At the ML-r2SCAN meta-GGA level, glassy Mg0.75Si0.25O1.25 (remark: a learned potential made the glass) shows a static dielectric constant of 8.7.